Surrogate-model predictions

Formula, Space group, Case, Theory, Remark, Result
4H-SiC, -, In_Si-C_i pair, surrogate HSE06, shallow levels aren't counted, ε(-1/-2) referenced to the valence band edge 3.1 eV
zinc-blende InP, F-43m, nearest-neighbour configuration of a single Ta atom replacing In and substitutional As on the In site, surrogate HSE06, shallow levels aren't counted, position of the +3/+2 level above the VBM 0.15 eV
rutile tin(IV) oxide, P42/mnm, interstitial Fe paired with interstitial vanadium, estimated HSE06, shallow levels aren't counted, ε(5+/3+) − E_v 1.22 eV
α-Al2O3, -, S on O's site next to Sn on Al's site, ML-HSE06, shallow levels aren't counted, E(+3/+1) − E_VBM 1.11 eV
monoclinic HfO2, P21/c, Cu interstitial immediately neighbouring the Ti_Hf substitutional defect, ML-predicted HSE06, shallow levels aren't counted, position of the +3/+2 level above the VBM 0.71 eV
monoclinic Ga2O3, -, substitutional K on the Ga site and the Ta_Ga substitutional defect on neighbouring sites, surrogate HSE06, shallow levels aren't counted, ε(+3/+2) referenced to the valence band edge 0.04 eV
HfZrO4, Pc, "C on Zr's site next to La on Zr's site, an ordered alloy", estimated HSE06, shallow levels aren't counted, transition level above valence band (+3/+2) 0.41 eV
"hafnon, HfSiO4", -, extra Be atom between lattice sites and Fe at an interstitial site side by side, ML-estimated HSE06, shallow levels aren't counted, position of the -2/-4 level above the VBM 7.22 eV